Estimates for ideal, clean interfaces

| Formula | Theory | Remark | Work of separation [J m⁻²] |
|---|---|---|---|
| film of marcasite-type NiSb₂(101) on cubic Na₂Se(110) | ML-r2SCAN+rVV10 | this method failed a lab check: work of separation | 0.5 |
| Zn(0001) in contact with MnP-type PtSi(210) | ML-r2SCAN+rVV10 | this method has passed no lab check, and failed one on pairs that react | 1.72 |
| I4/m Nb5Se4(100) on Pmc21 ScAlN2(110) [wurtzite (10-10)] | ML-r2SCAN+rVV10 | this method failed a lab check: work of separation | 0.97 |
| film of InSe(0001) [P6₃/mmc] on high-temperature BaSiO₃(001) | ML-r2SCAN+rVV10 | - | 0.27 |
| R-3 Mo3Te4(10-11) on I4/mmm In(001) | ML-r2SCAN+rVV10 | - | 0.85 |
| P63/mmc MoTe2(0001) on Fm-3m HfO2(110) | ML-r2SCAN+rVV10 | - | 0.44 |
| Fe(110) in contact with tugarinovite-type WO₂(100) | ML-r2SCAN+rVV10 | this method has passed no lab check, and failed one on pairs that react | 2.57 |
| film of hexagonal SrAg₅(0001) on orthorhombic Ge₂ON₂(110) | ML-r2SCAN+rVV10 | this method failed a lab check: work of separation | 2.44 |
| film of tetragonal TaRu(101) on tetragonal Pr₂O₂Te(101) | ML-r2SCAN+rVV10 | this method failed a lab check: work of separation | 1.48 |
| film of rhombohedral KNdTe₂(101̄4) on tetragonal MgSiAs₂(110) | ML-r2SCAN+rVV10 | - | 0.47 |
| film of hexagonal ZrB₂(112̄0) on face-centered cubic Au(110) | ML-r2SCAN+rVV10 | - | 3.05 |
| film of face-centered cubic Au(111) on tetragonal BaMoO₄(001) | ML-r2SCAN+rVV10 | this method failed a lab check: work of separation | 0.51 |
| film of hexagonal close-packed Os(101̄0) on cubic NaBr(100) | ML-r2SCAN+rVV10 | this method failed a lab check: work of separation | 0.77 |
| film of hexagonal Mg(0001) on L12-ordered CuAu₃(111) | ML-r2SCAN+rVV10 | - | 2.41 |
| P4/mmm TiAl(110) on Fd-3m LaMg2(100) | ML-r2SCAN+rVV10 | - | 1.98 |
| Be(0001) in contact with lithiophosphate-type Li₃PO₄(110) | ML-r2SCAN+rVV10 | this method failed a lab check: a work of adhesion's change between two substrates | 0.54 |
| In(101) in contact with anti-rutile-type Ti₂N(110) | ML-r2SCAN+rVV10 | this method has passed no lab check, and failed one on pairs that react | 2.73 |
| film of CuAu-type NbIr(101) on trigonal Nd₂O₂Se(011̄1) | ML-r2SCAN+rVV10 | this method failed a lab check: work of separation | 1.63 |
| P-3m1 MgBr2(0001) on I-42d CuGaSe2(110) | ML-r2SCAN+rVV10 | - | 0.16 |
| film of full-Heusler Co₂FeSi(111) on hexagonal PbI₂(0001) [4H polytype] | ML-r2SCAN+rVV10 | this method failed a lab check: work of separation | 0.95 |
| Ti(0001) in contact with molybdenum disilicide-type MoSi₂(001) | ML-r2SCAN+rVV10 | this method has passed no lab check, and failed one on pairs that react | 4.63 |
| P4/nmm PrOCl(001) on Im-3 IrAs3(100) | ML-r2SCAN+rVV10 | - | 0.42 |
| film of face-centered cubic Pd(111) on hexagonal perovskite Ba₅Ta₄O₁₅(0001) | ML-r2SCAN+rVV10 | this method failed a lab check: work of separation | 0.89 |
| film of cubic Cs₂PtCl₆(110) on cubic VFeSb(110) | ML-r2SCAN+rVV10 | - | 1.31 |